Estimates, from a fitted model

Columns: ML-estimated melting temperature T_m [K]; ML-estimated atomic volume [Å³/atom]; ML-estimated thermal conductivity [W m⁻¹ K⁻¹]
LaNd3Se6 1849 26.7 1.0
Al3Ni5 (space group Pbam, orthorhombic) 1511 11.70 29
Ga4N 749 16.81 14
RbRh3 1296 20.0 21
Cu0.77Ag0.23Br (space group F-43m, cubic) 717 24.6 0.62
Bi2Zn3 727 25.7 1.8
LuNiIn 1493 19.25 16
AlTb2 (space group Pnma, orthorhombic) 1316 26.2 4.7